Estimated by a model fitted to DFT

Calculations on Cd on Ga's site next to interstitial Cu in wurtzite GaN (P63mc) with ML-predicted HSE yield a pairing energy for (Cd_Ga-Cu_i)^{0} formed from Cd_Ga^{1-} + Cu_i^{1+} (isolated defects minus complex) of 0.81 eV.

Calculations on the Ge_Si-O_Si complex in elemental silicon-I with surrogate HSE yield a pairing energy for (Ge_Si-O_Si)^{0} formed from Ge_Si^{0} + O_Si^{0} (isolated defects minus complex) of 0.45 eV.

With ML-HSE, we obtain for As on O's site next to interstitial Li in monoclinic ZrO2 (P21/c) a pairing energy for (As_O-Li_i)^{2+} formed from As_O^{1+} + Li_i^{1+} (isolated defects minus complex) of 0.19 eV.

Calculations on the Ti_Hf-Cu_i complex in monoclinic hafnium(IV) oxide (P2_1/c) with surrogate HSE yield a pairing energy for (Ti_Hf-Cu_i)^{3+} formed from Ti_Hf^{0} + Cu_i^{3+} (isolated defects minus complex) of 0.52 eV.

Calculations on the Sn_Al-N_i complex in corundum (aluminum(III) oxide) with ML-predicted HSE yield a pairing energy for neutral pair from neutral constituents (isolated defects minus complex) of 3.18 eV.